Predictions of a model fitted to DFT (not simulated directly).

Ag₄Ni₃ZnO₆ (space group #12) was studied in ML-r2SCAN, where its G-modulus equals 38 GPa. Ca2MgBi2 (space group P21/c) was studied in ML-r2SCAN+rVV10 (remark: without LO-TO splitting), where its maximum zone-center phonon frequency (no LO-TO splitting) equals 268 1/cm.